Machine-learning estimates, not calculations

1. monoclinic HfO2 (space group P21/c), (Cu_i–Al_Hf) defect complex: ML-HSE06 hybrid DFT pair binding energy (neutral defects, positive if bound) 5.22 eV